crystal & symmetry & method & elastic constant (C66) [GPa] \\
\hline
TlBi & I41/acd & ML-r2SCAN & 14.6 \\
Sr30Si6C4N5 & P4 & ML-r2SCAN & 22.6 \\
Y2Ir4AlSn3 & P-4m2 & ML-r2SCAN & 44.4 \\
MoPt2B4 & Immm & ML-r2SCAN & 113.6 \\
La2O2(SeO4) & I41/acd & ML-r2SCAN & 43.9 \\
Nb2Rh & I4/mmm & ML-r2SCAN & 72.5 \\
SmPdLa & Cm & ML-r2SCAN & 20.0 \\
SnAlCrF6 & C2 & ML-r2SCAN+U & 21.1 \\
Mg9Mn3C3N & Pc & ML-r2SCAN & 45.7 \\
ScB4O6(OH)2F & Cc & ML-r2SCAN+U & 45.9 \\
Na2Sr4NiSe2O6 & P2_1/m & ML-r2SCAN & 31.8 \\
HfPtLa5 & P4/mmm & ML-r2SCAN & 20.3 \\
Ni3AuSi4 & Pmm2 & ML-r2SCAN & 107.0 \\
RbNaNbOF5 & P4/nmm & ML-r2SCAN & 13.6 \\
CuRhSb & Pnma & ML-r2SCAN & 37.2 \\
La2Mg9Al3Hg3 & C2/m & ML-r2SCAN & 32.5 \\
Sc2NiAs & Pmc21 & ML-r2SCAN & 64.9 \\
Y3Mg2Al & P4/mmm & ML-r2SCAN & 49.9 \\
EuPtIn2 & Cmcm & ML-r2SCAN & 23.1 \\
MgZn(AsO4)(OH) & Pnma & ML-r2SCAN & 44.6 \\
CdAlO(BO3) & Pmc21 & ML-r2SCAN+U & 51.2 \\
MnH26C26N10ClO5 & P-1 & ML-r2SCAN+rVV10 & 6.6 \\
Ni2ScS3 & P21/m & ML-r2SCAN+rVV10 & 23.1 \\
CrV2Te2S2 & C2/m & ML-r2SCAN & 39.6 \\
Ba8MgRh2 & C2/m & ML-r2SCAN & 5.2 \\
TiTaO4 & C222 & ML-r2SCAN+U & 45.4 \\
YBi(AsO4)2 & I-4m2 & ML-r2SCAN & 13.2 \\
TaMoO5 & C2/c & ML-r2SCAN+U & 54.0 \\
NbRh4IrSn2 & P4/mmm & ML-r2SCAN & 89.1 \\
Sr10LaNiPSO8 & P4/nmm & ML-r2SCAN & 51.5 \\
RbBiO2 & C2/c & ML-r2SCAN & 13.2 \\
Y4Ga5Au3 & P-1 & ML-r2SCAN & 53.7 \\